Ba$_2$Lu$_2$Si$_3$RuO$_{13}$ (P2$_1$/m) by ML-r2SCAN => electron effective mass m* 21.3 m_0
Sr(111) on YSi(111) (CrB structure) by ML-r²SCAN+rVV10 (remark: this method failed a lab check) => work of separation 1.29 J/m2
Ir(001)/NaTaO$_3$(010) by ML-r²SCAN+rVV10 (remark: this method failed a lab check) => work of separation 0.82 J/m2
SrPdGa4 (Cmcm), neutral Ga vacancy, Ga-rich by ML-r2SCAN => E$_f$ 0.85 eV
monoclinic HfZrO$_4$(001) [ferroelectric hafnia (100)] contacted by cubic LaNi$_2$(100) by ML-r²SCAN+rVV10 with HSE06 band edges (remark: this method failed a lab check) => electron barrier height 1.21 eV
Rb4TiSe4 (Pnma) by ML-r2SCAN => electronic contribution to the dielectric constant from r2SCAN 3.69
HgSnS2 (P21/m) by ML-r²SCAN+rVV10 => electron effective mass m* 0.31 m_0
tetragonal YSi$_2$(101) on TaN(10-11) [P-6m2] by ML-r²SCAN+rVV10 (remark: this method failed a lab check) => work of separation 3.56 J/m2